Estimated by a model fitted to DFT

## Fd-3m NdMg2(111) on Pm-3m ErMg(111)
surrogate r²SCAN+rVV10 results
work of separation: 2 J m-2

## Nb3B4(001) deposited on Ag2BaSnS4(001)
surrogate r²SCAN+rVV10 results
remark: this method failed a lab check: work of separation
work of separation: 2.5 J m-2

## PtSn2(111) deposited on platinum(100)
surrogate r²SCAN+rVV10 results
work of separation: 2.9 J m-2

## Pnnm Pd2B(010) on Pbcn FeAl3Si2(100)
surrogate r²SCAN+rVV10 results
work of separation: 3.1 J m-2

## lutetium monosulfide (100) deposited on Ti3AlN(100)
surrogate r²SCAN+rVV10 results
work of separation: 1.6 J m-2

## nickel monosilicide (111) deposited on InGaO3(0001)
surrogate r²SCAN+rVV10 results
remark: this method failed a lab check: work of separation
work of separation: 2 J m-2

## potassium triselenide (010) deposited on tungsten trioxide (001)
surrogate r²SCAN+rVV10 results
work of separation: 0.5 J m-2

## Hf3AlN(001) deposited on Cu6Sn5(110)
surrogate r²SCAN+rVV10 results
work of separation: 2.6 J m-2

## F-43m CuCl(100) on I-4 Cu2ZnSnS4(100)
surrogate r²SCAN+rVV10 results
work of separation: 1.4 J m-2

## InGaSb2(100) [zincblende (110)] deposited on Ca4Bi2O(001)
surrogate r²SCAN+rVV10 results
work of separation: 0.5 J m-2

## thallium(0001) bonded to barium fluoride (110)
surrogate r²SCAN+rVV10 results
remark: this method failed a lab check: a work of adhesion's change between two substrates
work of separation: 0.3 J m-2

## Hf2Te(100) deposited on hexagonal cobalt(10-10)
surrogate r²SCAN+rVV10 results
work of separation: 2.8 J m-2

## CuPN2(101) deposited on zinc antimonate (100)
surrogate r²SCAN+rVV10 results
work of separation: 1.3 J m-2

## YPd3(111) deposited on barium magnesium tungstate (111)
surrogate r²SCAN+rVV10 results
remark: this method failed a lab check: work of separation
work of separation: 2.2 J m-2

## barium zirconate (110) deposited on PtGeSe(010)
surrogate r²SCAN+rVV10 results
work of separation: 0.5 J m-2

## P63/mmc Co(0001) on Pnma BaBr2(101)
surrogate r²SCAN+rVV10 results
remark: this method failed a lab check: work of separation
work of separation: 0.5 J m-2

## FeAl3Si2(100) deposited on zirconium(10-11)
surrogate r²SCAN+rVV10 results
work of separation: 3.5 J m-2

## Ti2GaC(0001) deposited on rhombohedral gallium oxide (01-12)
surrogate r²SCAN+rVV10 results
remark: this method failed a lab check: work of separation
work of separation: 4.3 J m-2

## Pmmn CuTe(001) on I-42m Cu2HgSiTe4(001)
surrogate r²SCAN+rVV10 results
remark: this method failed a lab check: work of separation
work of separation: 0.3 J m-2

## CaTi2O4(001) deposited on radium(110)
surrogate r²SCAN+rVV10 results
work of separation: 0.8 J m-2

## diplatinum silicide (100) deposited on lanthanum rhodate (001)
surrogate r²SCAN+rVV10 results
remark: this method failed a lab check: work of separation
work of separation: 2.5 J m-2

## copper(111) bonded to calcium oxide (110)
surrogate r²SCAN+rVV10 results
remark: this method failed a lab check: a work of adhesion's change between two substrates
work of separation: 1.4 J m-2

## tin(100) bonded to tetragonal zirconia-structured zirconia(101)
surrogate r²SCAN+rVV10 results
remark: this method failed a lab check: a work of adhesion's change between two substrates
work of separation: 0.5 J m-2